# Estimates from a network trained on simulations for possibly hypothetical materials

formula & theory & remark & static k value \\
\hline
amorphous Mg52H33N15 at 2.170 g/cm³ & ML-DFT (r2SCAN) & a learned potential made the glass & 11.2 \\
amorphous Ta19.5Mg10.3Al4.5O65.8 & ML-DFT (r2SCAN) & a learned potential made the glass & 15.0 \\
amorphous Zr74Co19Ti7 oxide & ML-DFT (r2SCAN) & a learned potential made the glass & 22.8 \\
amorphous Hf17.9Si10Al6.5O65.6 & ML-DFT (r2SCAN) & a learned potential made the glass & 11.4 \\
amorphous scandium-selenium (13 at.% Sc and 87 at.% Se) & ML-DFT (r2SCAN) & a learned potential made the glass & 10.4 \\
amorphous N65Pd19Mg16 oxide & ML-DFT (r2SCAN) & a learned potential made the glass & 8.2 \\
amorphous Pb36Ca6.7Si5.3O49.4N2.6 & ML-DFT (r2SCAN) & a learned potential made the glass & 17.2 \\
amorphous Mo39Y31Si30 oxynitride with 49% N & ML-DFT (r2SCAN) & a learned potential made the glass & 18.1 \\
amorphous Ba20.5Si19.7O59.8 & ML-DFT (r2SCAN) & a learned potential made the glass & 10.8 \\
amorphous tungsten-aluminum-sulfur (24 at.% W, 20 at.% Al and 56 at.% S) & ML-DFT (r2SCAN) & a learned potential made the glass & 11.9 \\
amorphous Al23.5Ti13.8O62.8 & ML-DFT (r2SCAN) & a learned potential made the glass & 14.7 \\
amorphous Bi23.4Nb11Hf1.1O64.6 & ML-DFT (r2SCAN) & a learned potential made the glass & 28.8 \\